Ba3Zr2F14 (No. 123) | ML-HSE06 | predicted bandgap energy 8.2 eV
BaAg2SnTe3Se (No. 1) | ML-HSE06 | predicted bandgap energy 0.6 eV
Na2LiLaBr6 (No. 146) | ML-HSE06 | predicted bandgap energy 5.6 eV
Ag3VTe3Se (No. 31) | an ML model of an optimally tuned hybrid with spin-orbit coupling | predicted bandgap energy 0.9 eV
Cd2MgTe2Se (Imm2) | ML-HSE06 | predicted bandgap energy 2.0 eV
Mo9Te11 (P63/m) | ML-HSE06 | predicted bandgap energy 0.0 eV
Ni2FeO3 (P-1) | ML-HSE06 | predicted bandgap energy 2.6 eV
Na3Tl3MnI8 (No. 8) | ML-HSE06+D3 | predicted bandgap energy 3.2 eV